ML estimates for known or invented materials (not calculations):

[ML-DFT-r2SCAN] Au8Pd2Y in C2/m, No. 12: shear wave velocity = 1.33 km/s
[ML-DFT-r2SCAN] Ca2BaGeTe4 in C2/c, No. 15: volume per atom = 34.7 Å^3/atom